# ML estimates

[an ML model of a dielectric-dependent hybrid with spin–orbit coupling] lanthanum aluminate/calcium hafnate, strained to LaAlO3 (001) (remark: this method failed a lab check): valence band offset ΔEv (positive if lower in the second layer) = 0.20 eV
[an ML model of a dielectric-dependent hybrid with spin–orbit coupling] β-(Al0.25Ga0.75)2O3/β-Al0.75In0.5Ga0.75O3, strained to β-Ga2O3 (−201) (remark: this method failed a lab check): valence band offset ΔEv (positive if lower in the second layer) = -0.32 eV
[an ML model of a dielectric-dependent hybrid with spin–orbit coupling] lead titanate/BiIn0.25Lu0.75O3, strained to LaAl0.5Ga0.5O3 (001) (remark: this method failed a lab check): valence band offset ΔEv (positive if lower in the second layer) = 0.05 eV
[an ML model of a dielectric-dependent hybrid with spin–orbit coupling] β-Al0.75In0.5Ga0.75O3/β-In0.25Ga1.75O3 on β-Al0.5Ga1.5O3(001) (remark: this method failed a lab check): valence band offset ΔEv (positive if lower in the second layer) = 0.11 eV
[an ML model of a dielectric-dependent hybrid with spin–orbit coupling] β-(Al0.75Ga0.25)2O3/β-AlGaO3, strained to β-Al1.5In0.25Ga0.25O3 (001) (remark: this method failed a lab check): valence band offset ΔEv (positive if lower in the second layer) = -0.17 eV
[an ML model of a dielectric-dependent hybrid with spin–orbit coupling] β-Al0.25In0.25Ga1.5O3/β-(Al0.75Ga0.25)2O3, strained to β-Al1.5Ga0.5O3 (−201) (remark: this method failed a lab check): valence band offset ΔEv (positive if lower in the second layer) = 0.60 eV
[an ML model of a dielectric-dependent hybrid with spin–orbit coupling] β-AlIn0.25Ga0.75O3/β-Ga2O3, strained to β-Al0.5In0.25Ga1.25O3 (010) (remark: this method failed a lab check): valence band offset ΔEv (positive if lower in the second layer) = -0.09 eV
[an ML model of a dielectric-dependent hybrid with spin–orbit coupling] β-AlGaO3/β-(Al0.75Ga0.25)2O3, strained to β-Al0.75Ga1.25O3 (001) (remark: this method failed a lab check): valence band offset ΔEv (positive if lower in the second layer) = 0.17 eV
[an ML model of a dielectric-dependent hybrid with spin–orbit coupling] lanthanum indate/yttrium indium oxide, strained to LaScO3 (001) (remark: this method failed a lab check): valence band offset ΔEv (positive if lower in the second layer) = 0.08 eV
[an ML model of a dielectric-dependent hybrid with spin–orbit coupling] yttrium scandate/lead metastannate, strained to KTa0.5Sb0.5O3 (001) (remark: this method failed a lab check): valence band offset ΔEv (positive if lower in the second layer) = -0.48 eV
[an ML model of a dielectric-dependent hybrid with spin–orbit coupling] K0.5Na0.5TaO3/Sr0.5Pb0.5HfO3, strained to KTaO3 (001) (remark: this method failed a lab check): valence band offset ΔEv (positive if lower in the second layer) = -0.94 eV
[an ML model of a dielectric-dependent hybrid with spin–orbit coupling] β-(Al0.625Ga0.375)2O3/β-Al0.5In0.5GaO3, strained to β-Ga2O3 (010) (remark: this method failed a lab check): valence band offset ΔEv (positive if lower in the second layer) = -0.27 eV